We used a machine-learned model to estimate what the named method would give for every value below; these are not calculations or measurements. Some random noise has been added.

Our ML-estimated r2SCAN estimate of the interfacial segregation energy for Ga occupying one Ge site at the buried interface of amorphous Al0.8Y0.2O1.5-covered Ge(001) (remark: an idealized interface; a learned potential made the glass) is -0.7 eV.
What does ML-estimated r2SCAN give for the relaxed work of separation of TiAl(101) bonded to rutile-type IrO2(100) with an amount of H equivalent to 0.90 ML in between (remark: not checked against measurements)? 3.57 J/m2.
Within ML-estimated r2SCAN, the work of separation after relaxation for Cr(110) bonded to Sn-ended Zr2SnC(0001) (211 MAX structure) with a sheet density of 6.1e14 Cr atoms per cm² in between (remark: not checked against measurements) comes to 2.7 J/m².
Entry for the Cl_i defect at the boundary between Ge(001) and a film of Pt3Sn (remark: an idealized interface): ML-estimated r2SCAN interfacial segregation energy = -2.68 eV.
The work of separation (relaxed separated slabs minus the joined interface, per unit area, with the impurity on its preferred side) that ML-estimated r2SCAN+rVV10 assigns to a film of Nb(110) on Ta2B(101) (CuAl2 structure) with S impurities at 1.1e15 cm⁻² at the interface (remark: this method has passed no lab check, and failed one on pairs that react) is 3.17 J/m².
